Compound	Method	Remark	ΦBn [eV]
Sc3FeC4/AlGaN2(0001)	ML-r2SCAN with HSE06 band edges	this method failed a lab check	0.87
TaRu/GaAs(100)	ML-r2SCAN with HSE06 band edges	this method failed a lab check	0.63
HfGe/6H-SiC(000-1)	ML-r2SCAN with HSE06 band edges	this method failed a lab check	0.90
HfRh3/β-Ga2O3(001)	ML-r2SCAN with HSE06 band edges	this method failed a lab check	0.24